Calculated results with some random noise added

Formula & Symmetry & Case & Functional & Result \\
\hline
α-Al2O3 & R-3c & N on O's site next to interstitial H & approximate DFT-HSE06 & transition level above valence band (+1/0) 0.65 eV \\
α-quartz SiO2 & P3221 & C on Si's site next to Sn on Si's site & approximate DFT-HSE06 & binding energy (positive if they attract) (between neutral defects) 0.78 eV \\